Within ML-r2SCAN+rVV10, orthorhombic BaLa2Se4 (space group No. 62) is found to have a modulus of rigidity (G) of 23.7 GPa.